At the ML-HSE06 on a learned potential's paths level, Mg migration by the vacancy mechanism in MgHgTe2 (Pmc21) (charge: 2, path: the easiest) shows a migration barrier of 0.80 eV. At the ML-r2SCAN+rVV10 level, Im-3m W(111) on C2221 Y3TaO7(110) (remark: this method failed a lab check) shows an ideal work of separation of 2.24 J/m^2. According to ML-r2SCAN, CaYGaB₂O₇ (Cmm2) has a total (electronic + ionic) dielectric constant of 12.8. According to ML-r2SCAN, a neutral Ra vacancy in RaIn4Se7 (Pmn21) (Ra-rich) has an E_form of 6.78 eV. At the ML-r2SCAN+rVV10 level, a-Hf₀.₃₇Al₀.₃₄Y₀.₂₉O₁.₆₉ (remark: a learned potential made the glass) shows a Young's modulus of elasticity of 137 GPa. According to an ML model of the study of a defect (r2SCAN, against HSE06's band edges), gold replacing niobium (AuNb) in GeNb₂O₆ (C2/c) (remark: further charges may be stable) has a defect formation enthalpy at mid-gap EF under the growth conditions most favourable to the defect of 2.88 eV. At the ML-r2SCAN+rVV10 level, bilayer WNiTe4 (remark: this method failed a lab check) shows a W_sep of 0.372 J/m^2. According to ML-r2SCAN, Zn2NiPd11Se16 (R-3m) has an incompressibility of 90 GPa.